Estimated by a model fitted to DFT

cubic DyH2(111)/TiSi2(010) [Fddd] was studied in estimated r²SCAN+rVV10, where its ideal work of separation (W_sep) equals 1.89 J/m2. hexagonal Sc2O2S(0001)/rhombohedral Sb2Te2Se(0001) was studied in estimated r²SCAN+rVV10, where its ideal work of separation (W_sep) equals 0.24 J/m2. P63/mmc Al5C3N(0001) on P63/mmc InGaO3(0001) was studied in estimated r²SCAN+rVV10, where its ideal work of separation (W_sep) equals 1.31 J/m2. Within estimated r²SCAN+rVV10, hexagonal PtSb(10-11)/hexagonal Ta4AlC3(0001) is found to have an ideal work of separation (W_sep) of 3.58 J/m2. monoclinic CoGe(100)/orthorhombic Rb2PtS2(001) was studied in estimated r²SCAN+rVV10 (remark: this method failed a lab check: work of separation), where its ideal work of separation (W_sep) equals 0.56 J/m2. trigonal Ba3MgNb2O9(0001)/trigonal MgAl2C2(0001) was studied in estimated r²SCAN+rVV10, where its ideal work of separation (W_sep) equals 1.56 J/m2. tetragonal CuAu(110)/cubic Fe(111) was studied in estimated r²SCAN+rVV10, where its ideal work of separation (W_sep) equals 3.11 J/m2. Within estimated r²SCAN+rVV10, monoclinic Nb2Se(001)/orthorhombic TiB(001) is found to have an ideal work of separation (W_sep) of 2.43 J/m2.